ML-r2SCAN predicts that the (100) Ni₂₁S₈ surface (I4/m) has a WF of 4.83 eV.
ML-HSE06 with spin–orbit coupling gives In₀.₁₈₇₅Al₀.₁₈₇₅Ga₀.₆₂₅N/CdZnO (Cd content 18.75%) on AlN(0001) (remark: this method failed a lab check) a valence-band edge of the first layer above that of the second layer of -0.12 eV.
ML-r²SCAN+rVV10 predicts that B₂₈H₂₈Br₂Hg₂N₄O₁₀ (P1̄) has an effective mass of electrons of 3.2 mₑ.
an ML model of a learned potential gives Si₃₆Sb₁₅S₄₉ glass a specific mass of 2.42 g/cc.